Output of a DFT surrogate for real and hypothetical materials (not simulated directly):

ML-r²SCAN predicts that Ca8Co3Ni9 [Pmm2] has an interband ε2 at 1.25 eV of 24.4.
ML-r²SCAN gives CuAlCa3 [No. 38] an interband ε2 at 1.25 eV of 21.3.
ML-r²SCAN predicts that Np2TaMnSi8Mo4 [No. 139] has an interband ε2 at 1.25 eV of 30.3.
ML-r²SCAN gives GaPt6Hf [No. 123] an interband ε2 at 1.25 eV of 28.5.
ML-r²SCAN gives La5YTc6 [Immm] an interband ε2 at 1.25 eV of 37.1.
ML-r²SCAN gives CoFeSc4C4 [No. 12] an interband ε2 at 1.25 eV of 21.3.
ML-r²SCAN gives Ru3Gd2Ge5 [No. 72] an interband ε2 at 1.25 eV of 20.9.
ML-r²SCAN predicts that Sn3Cd4AuSr2 [No. 115] has an interband ε2 at 1.25 eV of 15.3.
ML-r²SCAN predicts that KLa4GeO [No. 63] has an interband ε2 at 1.25 eV of 21.8.
ML-r²SCAN gives Al2Ga2Hg [No. 166] an interband ε2 at 1.25 eV of 59.2.
ML-r²SCAN gives Hf5Sb [C2/m] an interband ε2 at 1.25 eV of 31.9.
ML-r²SCAN predicts that PtAlV2 [No. 123] has an interband ε2 at 1.25 eV of 24.0.
ML-r²SCAN predicts that TiZr2CdC [No. 123] has an interband ε2 at 1.25 eV of 20.3.
ML-r²SCAN+rVV10 predicts that Y6AuSe5 [Immm] has an interband ε2 at 1.25 eV of 20.3.
ML-r²SCAN gives AlTaCo2 [No. 123] an interband ε2 at 1.25 eV of 14.6.
ML-r²SCAN predicts that AuIr2Y5 [No. 140] has an interband ε2 at 1.25 eV of 31.6.
ML-r²SCAN predicts that Co2RuZn3 [P4/mmm] has an interband ε2 at 1.25 eV of 32.8.
ML-r²SCAN predicts that In5Ge3 [No. 14] has an interband ε2 at 1.25 eV of 50.5.
ML-r²SCAN predicts that Tm5Se3P [No. 193] has an interband ε2 at 1.25 eV of 21.2.
ML-r²SCAN gives Cu2Mg4Ca [No. 136] an interband ε2 at 1.25 eV of 30.6.
ML-r²SCAN predicts that PtRh2La6N [No. 146] has an interband ε2 at 1.25 eV of 23.9.
ML-r²SCAN predicts that YHfTi4Ag2N2 [P3] has an interband ε2 at 1.25 eV of 29.3.
ML-r²SCAN predicts that InIrZr [No. 189] has an interband ε2 at 1.25 eV of 16.1.
ML-r²SCAN gives Zn4AuPd3Ca2 [No. 115] an interband ε2 at 1.25 eV of 29.6.
ML-r²SCAN gives Ni2ErSi2 [No. 139] an interband ε2 at 1.25 eV of 17.2.
ML-r²SCAN gives ZrLa3N4 [No. 194] an interband ε2 at 1.25 eV of 4.90.
ML-r²SCAN predicts that ordered Ca1.5Sr0.5Ga [No. 26] has an interband ε2 at 1.25 eV of 23.2.
ML-r²SCAN predicts that Pt2Co [No. 164] has an interband ε2 at 1.25 eV of 42.0.
ML-r²SCAN gives S5Ga2N3 [No. 166] an interband ε2 at 1.25 eV of 1.09.
ML-r²SCAN predicts that Ga2TiNb2 [No. 127] has an interband ε2 at 1.25 eV of 24.4.
ML-r²SCAN gives PdNi2CuMg4 [No. 29] an interband ε2 at 1.25 eV of 17.6.
ML-r²SCAN predicts that Tl2ZnGe [Cmcm] has an interband ε2 at 1.25 eV of 42.0.